Output of a DFT surrogate for known or invented materials (not calculations):

ML-r2SCAN predicts that Sr₂OS (space group P4/nmm) has a static dielectric constant κ of 13.7.

ML-r2SCAN+rVV10 and HSE06 predicts that KSrP (space group P4/nmm) has a static dielectric constant κ of 12.0.

ML-r2SCAN+rVV10 gives Ag₂CdSnSe₂S₂ (space group C2) a static dielectric constant κ of 11.0.

ML-r2SCAN and r2SCAN+rVV10 gives CaAg₂GeSe₄ (space group I222) a static dielectric constant κ of 16.5.

ML-r2SCAN and r2SCAN+rVV10 gives Sr₂MgAs₂ (space group Cmc2₁) a static dielectric constant κ of 13.8.

ML-r2SCAN predicts that CsSmCdS₃ (space group Cmcm) has a static dielectric constant κ of 11.5.

ML-r2SCAN and r2SCAN+rVV10 predicts that Ba₂NAs (space group Fm3̄m) has a static dielectric constant κ of 46.2.

ML-r2SCAN and r2SCAN+rVV10 gives ordered In₀.₅Ga₀.₅Se₀.₅S₀.₅ (space group P3m1) a static dielectric constant κ of 9.3.